Estimates for ideal, clean interfaces

| Formula | Method | Remark | Work of separation [J m-2] |
|---|---|---|---|
| film of BaMoO4(001) [I4_1/a] on ZnS(110) [F-43m] | ML-estimated r2SCAN+rVV10 | - | 0.5 |
| film of Zr(0001) [P6_3/mmc] on Ag3PS4(010) [Pmn2_1] | ML-estimated r2SCAN+rVV10 | this method failed a lab check: work of separation | 3.23 |
| La-ended La2SiO5(010) (X1 oxyorthosilicate type)/Ir(111) interface | ML-estimated r2SCAN+rVV10 | this method failed a lab check: a work of adhesion's change between two substrates | 1.08 |
| Im-3m Ta(100) on Fd-3m MgCu2(100) | ML-estimated r2SCAN+rVV10 | - | 3.48 |